Estimates for ideal, clean interfaces

PdGa (111) covered by CrSb (0001) | ML-predicted r2SCAN+rVV10 | work of separation W_sep: 2.67 J/m^2